README: all listed values are machine-learned estimates of what the stated method would give and should not be cited as calculations or measurements. Some random noise has been added.

The estimated HSE06 data give the pair binding energy (neutral pair from neutral constituents, positive means attraction) for a palladium interstitial paired with an arsenic atom occupying a phosphorus lattice site in ZB InP as 0.4 eV.
At the estimated HSE06 level, the Eb for neutral defects (energy cost of separating the pair) for the (Li_{Zn}–Mg_{Ga}) defect complex in IGZO (P2/m, compositionally ordered alloy) is 0.77 eV.
We report the estimated r²SCAN dopant segregation energy for an interface between a-HfO2 and Ge (001) containing the Au_i defect (remark: an idealized interface; a learned potential made the glass) as -2.0 eV.
Within the estimated HSE06 approximation, the interstitial trapping energy (energy before capture minus energy after, neutral charge states throughout) for an extra nitrogen atom between lattice sites added to a single NV defect in diamond cubic silicon (Fd-3m, no. 227) takes the value 4.7 eV.
Density functional theory with estimated r2SCAN+rVV10 puts the relaxed interfacial work of separation for the Cu3Au (111)-on-Al-terminated Ti2AlN (0001) interface carrying an amount of hydrogen equivalent to 0.19 ML (remark: this method has passed no lab check, and failed one on pairs that react) at 2.8 J m-2.
Estimated HSE06 binding energy E_b (energy released on pairing) for neutral defects for As on Ge's site next to Cr on Si's site in zinc-blende SiGe (F-43m, an ordered alloy): 1.78 eV.
Q: What is the estimated HSE06 binding energy of the complex (neutral defects, positive if bound) for the H–Al complex (H_Ge–Al_Si) in zinc-blende Si0.5Ge0.5 (an ordered alloy)? A: 1.36 eV.
The table lists the estimated r²SCAN relaxed work of adhesion for the Al (001)/Ti-terminated TiB2 (0001) junction incorporating a sheet density of 4.2e14 hydrogen atoms per cm² (remark: not checked against measurements) as 3.03 J m-2.
When Ti (0001) on LaScO3 (010) with sulfur at 0.62 monolayer coverage trapped beneath the film (remark: this method failed a lab check: a work of adhesion's change between two substrates) is treated with estimated r2SCAN+rVV10, the work of separation (relaxed separated slabs minus the joined interface, per unit area, with the impurity on its preferred side) is 1.8 J m-2.
Next is the beryllium-on-Si substitution placed at the HfRh-on-Si (111) interface (remark: an idealized interface), where estimated r²SCAN puts the interface segregation energy (lowest-energy interface site minus semiconductor bulk site) at about -1.9 eV.
According to estimated r2SCAN+rVV10, the relaxed work of separation for In (101) bonded to N-terminated tungsten carbide-structured TaN (0001) with aluminum at 10.5 atoms per nm² in between (remark: this method has passed no lab check, and failed one on pairs that react) equals 2.21 J m-2.
Note that the estimated r²SCAN dopant segregation energy for a single nickel interstitial at the Cr (bcc)/Ge (001) interface (remark: an idealized interface) is -2.6 eV.
The association energy (neutral defects, isolated defects minus complex) obtained with estimated HSE06 for the V(Ga)-B(i) complex in monoclinic InGaZnO4 (No. 10, ordered arrangement of the alloy atoms) is 7.8 eV.
The segregation energy per dopant atom that estimated r²SCAN assigns to one cobalt atom in an interstitial position at the interface between PdSi and Si (110) (remark: an idealized interface) is -1.3 eV.
